triclinic Cs2LiFe3F12 (P1) by ML-r2SCAN+U → mean phonon frequency 255 cm-1
Ag2O2F3 (R32) by ML-DFT-r2SCAN → mean phonon frequency 244 cm-1
AgSnO(VO4) (C2/c) by ML-DFT-r2SCAN → mean phonon frequency 355 cm-1
Co4InO8 (Cm) by ML-r2SCAN+U → mean phonon frequency 430 cm-1
tetragonal GaCeVO6 (P42nm) by ML-DFT-r2SCAN → mean phonon frequency 351 cm-1
tetragonal Sr2Y2Ge2O (P4) by ML-DFT-r2SCAN → mean phonon frequency 158 cm-1
rhombohedral Cu4Nb2WO12 (R3m) by ML-DFT-r2SCAN → mean phonon frequency 358 cm-1
cubic Si7Ba (P-43m) by ML-DFT-r2SCAN → mean phonon frequency 269 cm-1